Rough figures, taken from calculations and perturbed at random

approximate HSE06 gives a Ti–Zr defect pair (TiHf–ZrHf) in baddeleyite-type HfO2 a (−/2−) charge transition level above the VBM of 5.12 eV.